Neural-network predictions for known or invented materials

Mn13S16 (P-421c) by ML-r2SCAN → bulk modulus 37.6 GPa
ZnSnN2 (I41/acd), Li on Zn's site by ML-r2SCAN with HSE06 band edges (remark: further charges may be stable) → transition level above valence band (0/-1) 0.17 eV
Pca21 HfO2(100) on Ia-3 Dy2O3(110) by ML-r2SCAN+rVV10 with HSE06 band edges (remark: 4f levels left out) → valence offset (film less substrate) -0.41 eV
Rb2PaUS6 (Fm-3m) by ML-r2SCAN+rVV10 → mean electron effective mass 3.0 electron masses
amorphous Ta2O5–SiO2–Y2O3–Al2O3 (28.3 mol% Ta2O5, 42.5 mol% SiO2, 21.3 mol% Y2O3, 7.9 mol% Al2O3) by ML-r2SCAN (remark: a learned potential made the glass) → predicted gap with tail states 4.01 eV
amorphous Zr34Ga33Zn25Ag8 oxide by ML-r2SCAN+rVV10 (remark: a learned potential made the glass) → formation energy -2.51 eV/atom
Ga2TeS2 (Pmna) by ML-r2SCAN → electronic permittivity by r2SCAN 6.35
Li3NbSb4O11 (P-1) by ML-r2SCAN → electronic permittivity 4.55
In0.5Ga0.5As/Hg0.3125Zn0.6875S0.5Se0.125Te0.375 heterostructure, pseudomorphic on Ge(110) by ML-HSE06 + SOC (remark: this method failed a lab check) → electron barrier from the first layer into the second 0.04 eV
amorphous Si0.9Dy0.1O1.95 on Ge by ML-r2SCAN with hybrid band edges (remark: a learned potential made the glass; this method failed a lab check; 4f levels left out) → electron barrier 4.22 eV
amorphous Mg69Si31 oxynitride with 12% N by ML-r2SCAN (remark: a learned potential made the glass) → formation energy -2.65 eV/atom
SnCaTe3 (P21/c) by ML-r2SCAN+rVV10 → mean electron effective mass 0.66 electron masses
ZrNi2Rh (Cmcm), (130) surface by an ML model of the study of adsorption in HSE06 (starting from r2SCAN's structures) → adsorption energy of N by HSE06 -0.88 eV
Ag2Be9S10 (P-4m2), missing Be atom by ML-DD-RSH-CAM (remark: further charges may be stable) → transition level above valence band (0/-1) 0.46 eV
a-Ba2Sc2O5/4H-SiC interface by ML-r2SCAN with hybrid band edges (remark: a learned potential made the glass; this method failed a lab check) → electron barrier 0.21 eV
NiPd3Pt4 (11-3) surface (C2/m) by an ML model of the study of adsorption in HSE06+D4 (starting from r2SCAN's structures) → adsorption energy of O by HSE06+D4 0.96 eV